Surrogate-model predictions for known or invented materials.

formula & functional & remark & E [GPa] \\
\hline
a-Al0.53Si0.3P0.17O1.82 & ML-r2SCAN+rVV10 & a learned potential made the glass & 87 \\
a-Te0.42Ga0.31Ge0.27 & ML-r2SCAN+rVV10 & a learned potential made the glass & 42.2 \\
a-Ge0.46Se0.41In0.13 & ML-r2SCAN+rVV10 & a learned potential made the glass & 41.9 \\
Co0.56Fe0.22B0.17Ta0.05 amorphous alloy & ML-r²SCAN & a learned potential made the glass; the modulus is about 15% above a fully relaxed glass's & 178 \\
amorphous Si63Ge20Mg17 oxide & ML-r2SCAN+rVV10 & a learned potential made the glass & 67 \\
a-In0.68Zn0.14Sn0.13W0.05O1.57 & ML-r2SCAN+rVV10 & a learned potential made the glass & 106 \\
Co0.72Nb0.17P0.11 amorphous alloy & ML-r²SCAN & a learned potential made the glass; the modulus is about 15% above a fully relaxed glass's & 166 \\
a-W0.41Te0.35Pb0.24O2.17 & ML-r2SCAN+rVV10 & a learned potential made the glass & 38.0 \\